Estimates from a network trained on simulations for known or invented materials:

ML-r2SCAN+U gives Rh2Al2Mn2Gd4Nd2O19 [Pnma, #62] (remark: 4f moments left out) a magnetic moment per atom of 0.001 μ_B/atom.
ML-r2SCAN predicts that TiYC [F-43m, #216] has a magnetic moment per atom of 0.006 μ_B/atom.